# Output of a DFT surrogate for materials that may not exist (not first-principles results)

[ML-DFT (r2SCAN)] non-crystalline hafnium magnesium zirconium oxide (Hf0.41Mg0.3Zr0.29O1.7) (remark: a learned potential made the glass): static dielectric constant = 18.8
[ML-DD-RSH-CAM] indium(III) arsenate [P2/c, no. 13], gallium dopant on an indium site (remark: further charges may be stable): transition level above valence band (+1/0) = 1.30 eV
[an ML model of the study of a defect (r2SCAN, against HSE06's band edges)] CeTl5F8 [I-4m2, no. 119], niobium dopant on a cerium site (remark: further charges may be stable): defect's formation energy in mid-gap, under the growth that favours it = 1.73 eV
[ML-DFT (r2SCAN)] CaNiSnN2 [P21/m], (001) surface: surface energy = 0.68 J/m2